Surrogate-model predictions for materials that may not exist (not first-principles results)

Formula	Symmetry	Functional	Remark	Maximum zone-center phonon frequency (no LO-TO splitting) [cm^-1]
triclinic O20S3Ti4Zn3	P1, no. 1	ML-r²SCANh	without LO-TO splitting	1176